Surrogate-model predictions for possibly hypothetical materials (not simulated directly)

compound  method  remark  mean coordination of the cations
a-HfYON (30.8 at.% Hf, 3.8 at.% Y, 61.5 at.% O and 3.9 at.% N)  ML-r2SCAN+rVV10  a learned potential made the glass  6.38